Within ML-r²SCAN with HSE06 band edges, RuGa/3C-SiC(110) (remark: this method failed a lab check) is found to have a Schottky barrier Φn of 0.75 eV.
YIr2/InGaAs2(001) was studied in ML-r²SCAN with HSE06 band edges (remark: this method failed a lab check), where its Schottky barrier Φn equals -0.29 eV.
Within ML-r²SCAN with HSE06 band edges, Zr2Cu/CdTe(001) (remark: this method failed a lab check) is found to have a Schottky barrier Φn of 0.28 eV.
V2Ga5/Si(110) was studied in ML-r²SCAN with HSE06 band edges (remark: this method failed a lab check), where its Schottky barrier Φn equals 0.53 eV.
Within ML-r²SCAN with HSE06 band edges, PtCoO2/GaN(0001) (remark: this method failed a lab check) is found to have a Schottky barrier Φn of 0.61 eV.
Zr2Pd/BP(001) was studied in ML-r²SCAN with HSE06 band edges (remark: this method failed a lab check), where its Schottky barrier Φn equals 0.84 eV.
PtGe/CdTe(001) was studied in ML-r²SCAN with HSE06 band edges (remark: this method failed a lab check), where its Schottky barrier Φn equals 0.42 eV.
Y3Au2 on AlGaAs2(001) was studied in ML-r²SCAN with HSE06 band edges (remark: this method failed a lab check), where its Schottky barrier Φn equals 0.53 eV.
Within ML-r²SCAN with HSE06 band edges, ScAl3/InAlAs2(110) (remark: this method failed a lab check) is found to have a Schottky barrier Φn of 0.38 eV.
Hf2Si/GaN(000-1) was studied in ML-r²SCAN with HSE06 band edges (remark: this method failed a lab check), where its Schottky barrier Φn equals 0.79 eV.
Within ML-r²SCAN with HSE06 band edges, Pt2Sn3/Si(100), with segregated As (remark: this method failed a lab check) is found to have a Schottky barrier Φn of 0.52 eV.
RuB2/4H-SiC(000-1) was studied in ML-r²SCAN with HSE06 band edges (remark: this method failed a lab check), where its Schottky barrier Φn equals 1.19 eV.
Ti3SiC2/AlGaN2(10-10) was studied in ML-r²SCAN with HSE06 band edges (remark: this method failed a lab check), where its Schottky barrier Φn equals 1.57 eV.
TiNi2Ga/InP(110) was studied in ML-r²SCAN with HSE06 band edges (remark: this method failed a lab check), where its Schottky barrier Φn equals 0.18 eV.
Within ML-r²SCAN with HSE06 band edges, PtCoO2/ZnO(10-10) (remark: this method failed a lab check) is found to have a Schottky barrier Φn of 1.25 eV.
TaSi2/c-BN(110) was studied in ML-r²SCAN with HSE06 band edges (remark: this method failed a lab check), where its Schottky barrier Φn equals 2.86 eV.
Within ML-r²SCAN with HSE06 band edges, TiAl3/Ge(110) (remark: this method failed a lab check) is found to have a Schottky barrier Φn of 0.45 eV.
Within ML-r²SCAN with HSE06 band edges, Ta2AlC/ZnO(000-1) (remark: this method failed a lab check) is found to have a Schottky barrier Φn of 0.06 eV.
YB12/GaSb(100) was studied in ML-r²SCAN with HSE06 band edges (remark: this method failed a lab check), where its Schottky barrier Φn equals 0.34 eV.
AuGa2/β-Ga2O3(-201) was studied in ML-r²SCAN with HSE06 band edges (remark: this method failed a lab check), where its Schottky barrier Φn equals 0.35 eV.
Within ML-r²SCAN with HSE06 band edges, ScAl3/AlGaSb2(001) (remark: this method failed a lab check) is found to have a Schottky barrier Φn of 0.36 eV.
Ti2Pd on ZnO(000-1) was studied in ML-r²SCAN with HSE06 band edges (remark: this method failed a lab check), where its Schottky barrier Φn equals -0.06 eV.
Within ML-r²SCAN with HSE06 band edges, NiAs/c-BN(110) (remark: this method failed a lab check) is found to have a Schottky barrier Φn of 2.85 eV.
Mo3Ga on Si(001) was studied in ML-r²SCAN with HSE06 band edges (remark: this method failed a lab check), where its Schottky barrier Φn equals 0.47 eV.